Surrogate-model predictions

| Crystal | Method | Remark | Result |
|---|---|---|---|
| Ta2O5(100)/Al(111) interface | surrogate r²SCAN+rVV10 | this method failed a lab check: a work of adhesion's change between two substrates | reversible work per unit area to separate the interface into two free surfaces 0.97 J/m2 |
| Pnma Bi2S3(100) on Pnma LaScO3(001) | surrogate r²SCAN+rVV10 | - | work per unit area to separate the interface into two free surfaces 0.74 J/m2 |
| cubic BeS(110)/orthorhombic P2O5(100) stack | surrogate r²SCAN+rVV10 | - | work per unit area to separate the interface into two free surfaces 0.47 J/m2 |
| P63/mmc Mg(10-11) on R-3 SbI3(10-11) | surrogate r²SCAN+rVV10 | this method failed a lab check: work of separation | work per unit area to separate the interface into two free surfaces 1.01 J/m2 |